Calculated results with some random noise added

With approximate HSE06, we obtain for Be on Ga's site next to Li on Ga's site in wurtzite GaN [P63mc] (remark: the host may rearrange around Be_Ga–Li_Ga(+1); the host may rearrange around Be_Ga–Li_Ga(0)) a +1/0 level, VBM-referenced of 0.2 eV.

With approximate HSE06, we obtain for Ba on Hf's site next to La on Hf's site in monoclinic HfO2 [P21/c] (remark: the host may rearrange around Ba_Hf–La_Hf(-1); the host may rearrange around Ba_Hf(0)) a pair binding energy (Ba_Hf(0) + La_Hf(-1) → Ba_Hf–La_Hf(-1)) of 0.26 eV.

With approximate HSE06, we obtain for carbon on the oxygen site paired with lanthanum replacing a zirconium atom in Hf0.5Zr0.5O2 in hafnia's polar orthorhombic form, with Hf and Zr in alternate (001) planes (remark: the host may rearrange around C_O–La_Zr(+3)) a position of the +3/+1 level above the VBM of 3.03 eV.

With approximate HSE06, we obtain for Be substituting for Al paired with the Al vacancy in wurtzite AlN (remark: Be_Al–v_Al(+1) can rearrange into a lower defect; the host may rearrange around Be_Al–v_Al(+1); Be_Al–v_Al can rearrange into a lower defect; v_Al can rearrange into a lower defect) a stabilization energy of the pair in Be_Al(0) + v_Al(+1) → Be_Al–v_Al(+1) of 1.13 eV.

Calculations on the nearest-neighbour configuration of a single F atom replacing O and Hf at a site normally held by Al in α-Al2O3 with approximate HSE06 yield a charge-conserving binding energy for F_O(+1) + Hf_Al(-1) → F_O–Hf_Al(0) of 1.08 eV.

With approximate HSE06, we obtain for C at a site normally held by O as a nearest neighbour of Cl substituting for O in beta-Ga2O3 (remark: C_O–Cl_O(+5) may not be converged; the host may rearrange around C_O–Cl_O(+5)) a pair binding energy at total charge +5 of -1.06 eV.

Calculations on the nearest-neighbour configuration of a single In atom replacing Si and C substituting for Si in silicon with approximate HSE06 yield a Fermi-level-dependent binding energy at the valence band's top of 0.45 eV.

With approximate HSE06, we obtain for a nearest-neighbor pair of C in place of one O atom and an Al_Zr substitution in monoclinic ZrO2 a transition level above valence band (+1/-3) of 3.69 eV.